A fitted model's guesses (not calculations):

## Sr2YAl3Hf2O12 (110) (space group I41/acd)
an ML model of the study of adsorption in HSE06 (starting from r²SCAN's structures) results
HSE06 ΔE_ads(F): -1.21 eV

## Cr2Nb11O8 (space group I4/mmm), (001) surface
ML-r2SCAN results
r2SCAN-calculated chlorine adsorption energy ΔE_Cl: -1.77 eV

## Y6Sc4AlSe5 (010) (space group Cmcm)
an ML model of the study of adsorption in HSE06 (starting from r²SCAN's structures) results
adsorption energy E_ads of OH calculated with the HSE06 hybrid functional: -2.39 eV

## Ca2ZrO4 (space group I4/mmm), (112) surface
ML-r2SCAN results
OH adsorption energy using the regularized-restored SCAN (r²SCAN) functional: 0.35 eV

## ZnAs2 (zinc diarsenide) (space group P41212), (001) surface plane
ML-RPBE results
ΔE_C (RPBE): 4.42 eV

## CaYGaGe (122) (space group Amm2)
an ML model of the study of adsorption in HSE06+D4 (starting from r²SCAN+rVV10's structures) results
HSE06+D4 adsorption energy of hydrogen: -0.68 eV

## Cs2Ir2La2NiAs3 (010) (space group C2)
ML-RPBE results
ΔE_H (RPBE): -0.07 eV

## NdTe (neodymium monotelluride) (space group Fm-3m), (100) surface plane
an ML model of the study of adsorption in HSE06 (starting from r²SCAN's structures) results
HSE06 ΔE_ads(H): 0.16 eV

## Y4Ni3Sn (100) (space group Pmm2)
ML-RPBE results
ΔE_C (RPBE): 1.81 eV

## Ti3MoN5 (001) (space group Amm2)
ML-r2SCAN results
r2SCAN-calculated oxygen adsorption energy ΔE_O: -0.08 eV

## K2HAsO4·6H2O (113) (space group Cc)
an ML model of the study of adsorption in HSE06 (starting from r²SCAN's structures) results
adsorption energy E_ads of OH calculated with the HSE06 hybrid functional: 1.76 eV

## Ce3Nb2Se (space group P-3m1), (10-12) surface
ML-RPBE results
ΔE_H (RPBE): -0.76 eV

## MgBa3O4 (010) (space group Pmn21)
ML-r2SCAN results
OOH adsorption energy using the regularized-restored SCAN (r²SCAN) functional: 3.17 eV

## LaMg5TaTi2O13 (100) (space group C2)
ML-r2SCAN results
r2SCAN-calculated hydrogen adsorption energy ΔE_H: 0.27 eV

## Ho2ZrFeSi3 (space group Pnma), (210) surface
ML-RPBE results
DFT-RPBE OOH adsorption energy: 1.73 eV

## SrLa2Ge6 (20-21) (space group P6/mmm)
an ML model of the study of adsorption in HSE06 (starting from r²SCAN's structures) results
adsorption energy E_ads of OH calculated with the HSE06 hybrid functional: -0.99 eV

## K2FeBr5 (001) (space group P2/c)
an ML model of the study of adsorption in HSE06 (starting from r²SCAN's structures) results
adsorption energy E_ads of CO calculated with the HSE06 hybrid functional: -0.03 eV

## La7Os4C9 (010) (space group C2/m)
ML-RPBE results
ΔE_O (RPBE): -2.02 eV

## HfTa2N (001) (space group C2/m)
an ML model of the study of adsorption in HSE06+D4 (starting from r²SCAN's structures) results
HSE06+D4 adsorption energy of nitrogen: -1.91 eV

## Be2Si4C5 (space group R3m), (11-20) surface
ML-RPBE results
DFT-RPBE OH adsorption energy: -1.00 eV

## Ag2ZnSiTe4 (102) (space group I-42m)
ML-r2SCAN results
r2SCAN-calculated hydrogen adsorption energy ΔE_H: -0.19 eV

## ordered La8In0.25Ga0.75Co4 (111) (space group Cm)
ML-RPBE results
ΔE_N (RPBE): -1.64 eV

## Nb5Sb4Se (space group Immm), (010) surface
ML-RPBE results
ΔE_N (RPBE): -0.70 eV

## Ti4N5 (010) (space group C2/m)
an ML model of the study of adsorption in HSE06 (starting from r²SCAN's structures) results
HSE06 ΔE_ads(O): 0.55 eV